ML-r2SCAN+rVV10 gives Ac3Bi2PS6 (space group Cmc21, #36) a bulk modulus B0 of 59 GPa.

ML-r2SCAN gives CaTh2Zr6N9 (space group C2/m) a bulk modulus B0 of 222 GPa.